According to ML-r2SCAN, Ti3MgLa2Sr2O12 (space group P1, triclinic) has an effective hole mass of 3.1 mₑ.
According to ML-HSE06, a-Si0.7Sc0.24Mg0.06O1.19N0.42 (remark: a learned potential made the glass) has an estimated band gap Eg including band-tail states of 4.4 eV.
At the ML-r²SCAN and r²SCAN+rVV10 level, BiGeTe3 (space group R-3) shows an ε∞ of 16.
According to ML-r2SCAN, V8Y7SeO32 (space group C2, monoclinic) has a G-modulus of 50 GPa.
At the ML-r2SCAN level, Ga3Ir4Zr (space group P4/mmm, tetragonal) shows an intraband plasma frequency of 5.0 eV.
According to ML-r²SCAN+U, Mo2Rb3O8 (space group C2/c, monoclinic) has a bulk modulus B of 23 GPa.
At the ML-r2SCAN level, GaPdRhZr (space group I-4m2, tetragonal) shows an estimated band gap of 0.0 eV.
At the ML-r2SCAN level, SrBe2(PO4)2 (space group P-1) shows a formation energy per atom of -2.9 eV/atom.
At the ML-r²SCAN, quasi-harmonic to first order level, TbErMg12Zr6Al6 (space group P2221) shows a direction-averaged linear expansion coefficient αL(300 K) computed with the r2SCAN functional of 12 10⁻⁶/K.
According to ML-r2SCAN, ZnCaSrF6 (space group P-31c, trigonal) has an effective hole mass of 19 mₑ.
At the ML-r2SCAN level, a (0001)-oriented NaAgN2O4 surface (space group P-3m1, trigonal) shows a surface energy of 0.2 J/m^2.
According to ML-r2SCAN, RuMnMgTi (space group F-43m, cubic) has an intraband plasma frequency of 3.5 eV.
According to ML-r2SCAN, Ga2In2K (space group I4/mmm, tetragonal) has a room-temperature resistivity of 21 μΩ-cm.
According to ML-r²SCAN with HSE06 band edges, a hydrogen interstitial (H_i) in Ga6Sc2Ho6Te3O30 (space group P2/c, monoclinic) (at the chemical potential limit most favorable to the defect) (remark: further charges may be stable) has a formation energy (EF = Eg/2) of 0.4 eV.
According to ML-r²SCAN+U, huntite-type GdCr3B4O12 (at a temperature of 300 K) has an isotope-pure lattice thermal conductivity (LTC) of 8 W/(m·K).
According to ML-r2SCAN, a neutral calcium vacancy (V_Ca) in AlCa2O6P (space group Cmcm, orthorhombic) (in the calcium-rich limit) has an E_form of 10.1 eV.
According to ML-HSE06 on a learned potential's paths, Tb migration by the vacancy mechanism in TbFeO3 (space group R-3) (charge: 2, path: the easiest) has a barrier height for migration of 2.2 eV.
According to ML-r2SCAN, InCaLa2C (space group P4/mmm, tetragonal) has a G-modulus of 32 GPa.
At the ML-r²SCAN, from the Fermi surface level, ordered NiIn0.5Al0.5 (space group Fm-3m, cubic) shows a mean plasma energy ħω_p of 7.2 eV.
At the ML-r2SCAN level, Pm2Ca3S3O3 (space group P-1, triclinic) (at a temperature of 300 K) shows an isotope-pure lattice thermal conductivity (LTC) of 4 W/(m·K).
At the ML-r²SCAN+rVV10 with HSE06 band edges level, the Ta(100)/HfS2 monolayer contact (remark: this method failed a lab check) shows an electron Schottky barrier of 0.5 eV.
According to ML-r2SCAN, InAg4F7 (space group P-1, triclinic) has a static dielectric constant ε0 of 12.
According to ML-HSE06, the (111) surface of Ge9Si (space group Cm) (from the bulk band edges) has an IP of 4.8 eV.
At the ML-r²SCAN+U level, Mn4CaO5 (space group P-1, triclinic) shows an electron band mass of 0.4 mₑ.